Estimates, from a fitted model

ML-estimated fundamental gap [eV]
R3 Li2HfMoO5.1B0.9 2.69
FeTi(BO3)2 1.95
SnAl2Te 1.40
Cs6Sb6S17 2.27
FeGa2.78Al0.22 0.40
P21/c Ge(SO3)2 5.82
WCs4S5 2.93
AsP0.95O0.05Ru 0.79
Cmcm AgScSrS3 2.30
Y10Te14O 1.02
MnSc2Ge2S6O 2.14
CsTa3Bi4O12 3.06
iron(III) sulfide (Fe2S3) 0.82
Hg2AgAlSe4 0.97
YK2Te4In 1.82
Cu2ZnSn0.4Ge0.6S4 1.84
In3Sb1.37As1.63 0.13
YbKSe2O6 3.43
SnSrK2S4 3.19
Ba1.4Sr0.6V2ZnO8 3.23
CsAgPSe3 2.18
Ama2 SrCdSiSe4 2.92
EuSiCdS4 2.64
ZnLuCsS3 3.34